README: all listed values are machine-learned estimates of what the stated method would give and should not be cited as calculations or measurements. Some random noise has been added.

Property: trap binding energy (last interstitial only, all species neutral, positive if trapped); system: a cluster of two P substituted next to a vacancy in diamond-cubic germanium (Fd3̄m) after capturing one N atom in an interstitial position; ML-estimated HSE06 value: 2.1 eV.
Applied to the defect in diamond cubic Si (Fd-3m) made by adding a single B interstitial to a vacant site bordered by one Al in substitutional positions (remark: all defects neutral), ML-estimated HSE06 gives the interstitial-to-cluster binding energy as about 6.2 eV.
Our ML-estimated HSE06 estimate of the complex binding energy (positive if bound) for neutral defects for Fe at an interstitial site next to a Re-on-Si substitution in zinc-blende SiGe (compositionally ordered alloy) is 1.87 eV.
The predicted binding energy for neutral defects (positive means attraction) for the complex formed by Sb replacing Si and O replacing Ge in zinc-blende Si0.5Ge0.5 (ordered alloy), using ML-estimated HSE06, is 1.28 eV.
For Fe_{Ge}-Nb_{Si} in zinc-blende SiGe (F-43m, chemically ordered alloy), the association energy for neutral defects (energy released on pairing) expected from ML-estimated HSE06 is 2.8 eV.
ML-estimated HSE06 | the Co_i–Hf_i complex in silicon-I | binding energy E_b (positive if bound) for neutral pair from neutral constituents | 1.6 eV
Using ML-estimated HSE06, we find that the binding energy (neutral defects, > 0 is attractive) for a Br-for-Ge substitution paired with interstitial Zr in zinc-blende Si$_{0.5}$Ge$_{0.5}$ (F$\bar{4}$3m, chemically ordered alloy) is about 2.5 eV.
At the ML-estimated HSE06 level, the pairing energy for neutral pair from neutral constituents (positive means attraction) for a nearest-neighbor Cr_Si–Pd_Si pair in diamond cubic Si (Fd-3m, No. 227) is 1.1 eV.
Method: ML-estimated HSE06; property: binding energy (positive if they attract) (between neutral defects); structure: Zr substituting for Ge next to Cu at an interstitial site in zinc-blende SiGe (an ordered alloy); value: about 1.2 eV.
For the association energy (energy cost of separating the pair) for neutral defects of Al on Ge's site next to Bi on Si's site in zinc-blende SiGe (F-43m, an ordered alloy), ML-estimated HSE06 yields about 1.6 eV.
Our ML-estimated HSE06 estimate of the pair binding energy (isolated defects minus complex) for neutral pair from neutral constituents for the complex formed by a substitutional Y dopant and a substitutional vanadium dopant in diamond-cubic Ge is 2.7 eV.
For a system consisting of an Ag–Au defect pair (Ag_i–Au_Ge) in α-Ge, the ML-estimated HSE06 binding energy (neutral defects, positive if bound) is 1.4 eV.
According to ML-estimated HSE06, the binding energy of the complex for neutral pair from neutral constituents (isolated defects minus complex) for a nearest-neighbor W$_\text{Si}$–N$_\text{i}$ pair in zinc-blende SiGe (atomically ordered alloy) equals 2.03 eV.
For a monovacancy with three N substituted in its first shell in α-Ge with one vanadium atom in an interstitial position attached (remark: all defects neutral), we find the ML-estimated HSE06 incremental interstitial binding energy to be about 3.7 eV.
The predicted complex binding energy for neutral defects (positive if bound) for the tantalum–zinc complex (Ta_Si–Zn_i) in Si, using ML-estimated HSE06, is 1.2 eV.
